compound  symmetry  system  theory  E_f [eV]
BaMg2Si2O7  Cmcm  neutral Si vacancy defect (Vac_Si), silicon chemical potential at its upper limit  ML-r²SCAN  13.15